Q: What does ML-r2SCAN+rVV10 give for Ba3MgPt in C2/m?
A: The enthalpy of formation is -0.39 eV/atom.

Q: What does an ML model of the study of adsorption in HSE06+D4 (starting from r2SCAN's structures) give for the (001) surface of NaNiFe2Nb3O9 in P4mm?
A: The energy of adsorption of oxygen from D4-corrected HSE06 is 0.73 eV.

Task: estimate the ML-r²SCAN result for bismuth oxyselenide in Pnnm.
Answer: electronic contribution to the dielectric constant 10.1

Q: What does ML-r²SCAN give for a-Te–Ba–Y–Hf–O–N (23.3 at.% Te, 9.7 at.% Ba, 3.1 at.% Y, 2.7 at.% Hf, 50.8 at.% O and 10.4 at.% N) (remark: a learned potential made the glass)?
A: The total dielectric constant (electronic + ionic) is 15.6.

Q: What does ML-r2SCAN+rVV10 give for Mg and K on each other's sites in KMg2ScS4 in P-3m1 (charge: 0)?
A: The E_f (close antisite pair) is 1.97 eV.

Q: What does ML-r²SCAN give for the (112) surface of Sc3Cu4Si4 in Immm?
A: The work function φ is 4.32 eV.

Q: What does an ML model of the study of a defect (r2SCAN, against HSE06's band edges) give for an In interstitial in CaInAlO4 in P4_122 (remark: further charges may be stable)?
A: The mid-gap defect formation energy in the most favourable chemical-potential limit is 1.80 eV.

Task: estimate the ML-r²SCAN result for the (101) surface of Al3Rh4Si in I4/mmm.
Answer: work function φ 4.60 eV